crystal, symmetry, system, method, result
MgMnIn4Se8, P-4, -, ML-r2SCAN+rVV10 shifted to the HSE06 gap, 589 nm refractive index 2.76
Mg4BeZnCd2Te8, P21, -, ML-r²SCAN, zero-point energy 28.4 meV atom⁻¹
Sn4(P2Se6)3, P2_1/c, (10-4)-oriented surface, ML-r2SCAN+rVV10, azimuthally averaged tensile surface stress 0.16 N/m
CuHf11O20, Cm, -, ML-r2SCAN+U, κ_min 1.11 W/m·K
RbTl4Br5, Immm, -, ML-r²SCAN, r2SCAN-calculated gap in the absence of spin-orbit effects 2.88 eV
KYSe2, P-3m1, -, ML-HSE06+D3, V/N 27.2 Å^3/atom
NdAgCl4, P-1, -, ML-r2SCAN+rVV10, effective mass of electrons along the crystallographic c axis 1.38 mₑ
InAl2F9, P321, -, ML-r²SCAN, splitting of the top two valence bands 0.000 eV